Estimates for ideal, clean interfaces

ML-r2SCAN+rVV10 gives HfB2 (10-11) on cubic CuI (110) (remark: this method failed a lab check: work of separation) a work of separation (WoS) of 1.35 J/m^2.

ML-r2SCAN+rVV10 gives Al (110) on Ti2O (01-11) a work of separation (WoS) of 2.33 J/m^2.

ML-r2SCAN+rVV10 gives Bi2MgO6 (110) on RuSi (110) a work of separation (WoS) of 5.01 J/m^2.

ML-r2SCAN+rVV10 gives VTc (110) on Cs2PtC2 (10-10) (remark: this method failed a lab check: work of separation) a work of separation (WoS) of 0.69 J/m^2.

ML-r2SCAN+rVV10 gives Fd-3m PrPt2(100) on P-43m Cu3NbSe4(100) (remark: this method failed a lab check: work of separation) a work of separation (WoS) of 1.79 J/m^2.

ML-r2SCAN+rVV10 gives Pmmn Ag3Sn(021) on P4/mbm Hf3Si2(111) a work of separation (WoS) of 2.8 J/m^2.

ML-r2SCAN+rVV10 gives Cs (110) on Hf2Si (101) a work of separation (WoS) of 0.68 J/m^2.

ML-r2SCAN+rVV10 gives Au (111) on Cs (110) a work of separation (WoS) of 1.13 J/m^2.

ML-r2SCAN+rVV10 predicts that BaMoO3 (110) on tetragonal BaTiO3 (100) (remark: this method failed a lab check: work of separation) has a work of separation (WoS) of 1.61 J/m^2.

ML-r2SCAN+rVV10 predicts that trigonal GeO2 (10-11) on CdO (100) has a work of separation (WoS) of 2.02 J/m^2.

ML-r2SCAN+rVV10 gives Cu2HgGeS4 (110) on ScN (100) a work of separation (WoS) of 0.84 J/m^2.

ML-r2SCAN+rVV10 predicts that Pm-3m LuMg(100) on Pm-3m TlCl(110) (remark: this method failed a lab check: work of separation) has a work of separation (WoS) of 1.39 J/m^2.

ML-r2SCAN+rVV10 gives the Cr (110)/OsB2 (110) (ruthenium diboride structure) interface (remark: this method has passed no lab check, and failed one on pairs that react) an interfacial cleavage energy of 4.7 J/m^2.

ML-r2SCAN+rVV10 gives Nb2C (100) on VH2 (111) a work of separation (WoS) of 2.69 J/m^2.

ML-r2SCAN+rVV10 predicts that PaIr3 (110) on ZnGa2O4 (100) (remark: this method failed a lab check: work of separation) has a work of separation (WoS) of 3.76 J/m^2.

ML-r2SCAN+rVV10 gives TiIr3 (100) on Pd2Ge (10-10) a work of separation (WoS) of 4.48 J/m^2.

ML-r2SCAN+rVV10 predicts that NbRu (101) on Ni3P (101) has a work of separation (WoS) of 4.03 J/m^2.

ML-r2SCAN+rVV10 predicts that BaTe3 (001) on CoAsS (010) has a work of separation (WoS) of 0.68 J/m^2.

ML-r2SCAN+rVV10 predicts that BaPd (010) on V3B4 (112) has a work of separation (WoS) of 1.6 J/m^2.

ML-r2SCAN+rVV10 predicts that Ti2GaN (0001) on Cu2CdGeS4 (010) (remark: this method failed a lab check: work of separation) has a work of separation (WoS) of 3.05 J/m^2.

ML-r2SCAN+rVV10 predicts that the CuZn (110)/C-terminated W2C (110) (ζ-Fe2N structure) interface (remark: this method has passed no lab check, and failed one on pairs that react) has an interfacial cleavage energy of 2.65 J/m^2.

ML-r2SCAN+rVV10 predicts that MgAl2O4 (110) on GdScO3 (100) has a work of separation (WoS) of 3.05 J/m^2.

ML-r2SCAN+rVV10 gives Rh (100) on LaTaO4 (001) (remark: this method failed a lab check: work of separation) a work of separation (WoS) of 1.12 J/m^2.

ML-r2SCAN+rVV10 gives W5Si3 (100) on TbN (100) (remark: this method failed a lab check: work of separation) a work of separation (WoS) of 2.47 J/m^2.

ML-r2SCAN+rVV10 gives the Li (110)/MgGa2O4 (001) (spinel structure) interface (remark: this method failed a lab check: a work of adhesion's change between two substrates) an interfacial cleavage energy of 1.49 J/m^2.

ML-r2SCAN+rVV10 predicts that ScGe (010) on K2O (111) (remark: this method failed a lab check: work of separation) has a work of separation (WoS) of 0.64 J/m^2.

ML-r2SCAN+rVV10 gives Dy (10-10) on CaCN2 (01-12) (remark: this method failed a lab check: work of separation) a work of separation (WoS) of 1.13 J/m^2.

ML-r2SCAN+rVV10 predicts that LaTe (100) on Ni (110) has a work of separation (WoS) of 2.45 J/m^2.

ML-r2SCAN+rVV10 predicts that the Cu (111)/WB (110) (α-MoB structure) interface (remark: this method has passed no lab check, and failed one on pairs that react) has an interfacial cleavage energy of 3.44 J/m^2.

ML-r2SCAN+rVV10 predicts that CrB4 (101) on PtSb (10-10) has a work of separation (WoS) of 1.62 J/m^2.

ML-r2SCAN+rVV10 predicts that Pd5B2 (100) on FePt (001) has a work of separation (WoS) of 4.46 J/m^2.

ML-r2SCAN+rVV10 predicts that YGa2 (0001) on Pt (111) has a work of separation (WoS) of 4.52 J/m^2.